Estimates, from a fitted model

For each compound: ML-estimated formation enthalpy [eV/atom]; ML-estimated modulus of compression [GPa]; ML-estimated Youngs modulus [gigapascals]; ML-estimated atomic volume [Å³]; ML-estimated maximum zone-centre phonon frequency [cm-1]
HPO3: -1.98 23.9 41 11.27 2431
Li2Zn3H16C3S4O14 (space group P2_1/m, No. 11): -1.18 23.3 31 10.86 3565
CuTi1.9Co0.1S4: -1.23 102 90 17.82 396
GdSBr: -2.30 36.2 46 27.6 293
TlKTe: -0.69 16.2 22 37.2 127
O4Ta (space group C2/c): -2.05 56 90 13.60 1143
Cu3BiSe3: -0.25 39.0 37 21.1 216
Fe2Bi2Te5: -0.16 34.5 46 27.8 190
FeSiIr2: -0.44 280 250 13.18 332
Ta2Cu2S5: -0.86 57 73 18.96 424
Ir2N2O: -0.03 292 290 10.49 839
BrCl (bromine(I) chloride): -0.12 7.5 12 30.6 414
Sr9Ca4S13: -2.47 57 90 25.8 264
BeGa2O4: -2.52 210 280 9.24 871
GaH3 (gallium(III) hydride): 0.17 8.8 19 13.24 2539
AsAu: 0.03 63 54 20.8 223